Estimated by a model fitted to DFT

* Hf0.5Zr0.5O2 in hafnia's polar orthorhombic form, with Hf and Zr in alternate (001) planes, substitutional W on the Hf sublattice beside substitutional Ag on the Hf sublattice: ML-estimated HSE06 (remark: shallow levels aren't counted) -1/-2 thermodynamic level (from VBM) 3.62 eV